Estimates, from a fitted model

compound | ML-estimated band gap E_g [eV]
SbF5 | 6.38
NdCuTe₀.₇Se₀.₃O | 2.28
Bi₁.₆₉Sb₀.₃₁Te₂S | 0.26
YbTbO3 | 4.21
CrFe(SeO4)2 | 2.19
Al2SSe2 | 3.42
cubic O1 Pb2 Se1 (#225) | 0.67
CuIn₀.₈Ga₀.₂Se₂ | 1.10
Li₀.₁Zn₀.₅₂Ge₁.₄₈Ga₀.₉N₃ | 3.14
Sn₀.₂₄Ca₀.₇₆S | 2.32
Bi0.97Sc0.03TeI | 0.44
Zn₀.₉₄Cd₀.₀₆Te | 2.22
Mn1 O1 S6 Si2 Sr2 | 3.62
Ga₂Se₀.₂₆Te₂.₇₄ | 1.15
Tb0.95Eu0.05CrO3 | 3.10
RbTb2CuSe3.96S0.04 | 1.59
Cu2ZnSn0.36Zr0.64Se4 | 1.29
As₂Se₀.₇₅Te₂.₂₅ | 0.74
Gd₁.₄Y₀.₆Se₃ | 1.41
Ag1 Bi1 Ca1 S3 | 1.38
InAgSe₁.₈₄S₀.₁₆ | 1.32
MnO2.01Na0.004H0.016 | 1.02
orthorhombic Zn₁.₇Mn₀.₃NCl (#33) | 3.01
Na₂.₄Cs₀.₆BN₂ | 3.05
Co1 Ga1 O6 | 2.10
Dy₀.₀₂SbCr₀.₉₈Se₃ | 0.69
Cs2 Ge3 Hg1 Te8 | 1.10
Br3 In1 O9 | 4.76
Cu₁.₃₉Ag₀.₆₁SnTe₃ | 0.37
Ba3 Bi2 S6 | 1.41
Si₀.₉Ge₀.₁O₂ | 7.74
Y3S4Cl | 2.93